Predictions of a model fitted to DFT for materials that may not exist (not calculations):

* TiTaMoW (F-43m): ML-r2SCAN imaginary part of the interband dielectric function at 0.5 eV 75
* Ga2PtPd (P21, #4): ML-r2SCAN imaginary part of the interband dielectric function at 0.5 eV 29.0
* La2PtAuAl4 (Amm2): ML-r2SCAN imaginary part of the interband dielectric function at 0.5 eV 36.0
* RhPdAg12Y4 (P42/mnm, #136): ML-r2SCAN imaginary part of the interband dielectric function at 0.5 eV 97